Surrogate-model predictions

A complex of a single N atom replacing Si and the As_Si substitutional defect at nearest-neighbour separation in zinc-blende SiGe (an ordered alloy) was studied in surrogate HSE06 (remark: shallow levels aren't counted), where its +1/0 level relative to the VBM equals 0.36 eV.